Values estimated by a neural network:

* a-SiO2/a-HfO2 interface with Bi–La oxide interlayer (cation ratio 50:50): ML-r2SCAN (remark: a learned potential made the glass; this method failed a lab check; the HfO2 is largely crystalline) threshold shift -0.71 V
* a-SiO2/a-HfO2 interface with Dy–Cs oxide interlayer (cation ratio 75:25): ML-r2SCAN (remark: a learned potential made the glass; this method failed a lab check; the HfO2 is largely crystalline) threshold shift -0.74 V
* a-SiO2/a-HfO2 interface with Po–Ta oxide interlayer (cation ratio 50:50): ML-r2SCAN (remark: a learned potential made the glass; this method failed a lab check; the HfO2 is largely crystalline) threshold shift -0.80 V
* a-SiO2/a-HfO2 interface with Tb–Li oxide interlayer (cation ratio 75:25): ML-r2SCAN (remark: a learned potential made the glass; this method failed a lab check; the HfO2 is largely crystalline) threshold shift -0.59 V